Calculated results with some random noise added

With approximate HSE06, we obtain for a gallium-on-hafnium substitution paired with a lanthanum-on-zirconium substitution in ordered Hf0.5Zr0.5O2 in Pc (modeled as an ordered alloy) (remark: some electrons of Ga_Hf–La_Zr(-4) may be the host's own; the host may rearrange around Ga_Hf–La_Zr(-4); some electrons of Ga_Hf(-3) may be the host's own; the host may rearrange around Ga_Hf(-3)) a binding energy (positive if they attract) (Ga_Hf(-3) + La_Zr(-1) → Ga_Hf–La_Zr(-4)) of -0.33 eV. Calculations on a chlorine-on-oxygen substitution paired with a fluorine-on-oxygen substitution in monoclinic O2Zr with approximate HSE06 yield a transition level above valence band (+4/+2) of 0.02 eV. Calculations on interstitial tantalum (Ta_i) diffusion in AlAs (neutral charge state, unpaired electrons: 1) with approximate r2SCAN (remark: The search reached its limit of time before it had tried every likely hop, so a lower path is likelier than usual; If the spin changes on the way, to 3 unpaired electrons, the barrier in r2SCAN could be as low as 2.01 eV) yield a migration barrier (in all three dimensions) of 2.39 eV. With approximate HSE06, we obtain for a nitrogen-on-oxygen substitution paired with a tin-on-gallium substitution in GaInO4Zn in P2/m (modeled as an ordered alloy) a binding energy (positive if they attract) (between neutral defects) of 1.39 eV.